Machine-learning estimates, not calculations

Formula; Symmetry; System; Theory; Remark; Result
α-Al2O3; -; Sn on Al's site next to Ti on Al's site; ML-predicted HSE06; shallow levels aren't counted; ε(-1/-2) above the valence band maximum 6.77 eV
cubic CeO2; -; Zn atom occupying a Ce site next to a Cl_i interstitial; ML-predicted HSE06; shallow levels aren't counted; -2/-3 thermodynamic level (from VBM) 3.12 eV
silicon-I; -; complex of a vanadium interstitial and Pd at a substitutional site; ML-estimated HSE06; shallow levels aren't counted; transition level ε(0/-) measured from the VBM 0.93 eV
HfO2; Pca21; first-neighbour pair formed by a single Y atom replacing Hf and In substituting for Hf; ML-HSE06; shallow levels aren't counted; E(0/-2) − E_VBM 1.06 eV